Surrogate-model predictions

3C-SiC, -4 state of Cd_C with a neighbouring V_C
functional: surrogate HSE06
long-range migration barrier: 4.75 eV